Predictions of a model fitted to DFT for known or invented materials.

Lu2O3(110) with a LaOS(201) overlayer by ML-r2SCAN+rVV10 -> dipole potential step across the interface 0.75 eV
C2/m TaTe2(20-1) on I-42m Ag2ZnSnS4(001) by ML-r2SCAN+rVV10 -> dipole potential step across the interface -0.17 eV
rhombohedral Al2O3(01-12) with an AlTi4N3(0001) overlayer by ML-r2SCAN+rVV10 -> dipole potential step across the interface 1.73 eV
SnO2(100) with a HfSiS(001) overlayer by ML-r2SCAN+rVV10 -> dipole potential step across the interface -0.96 eV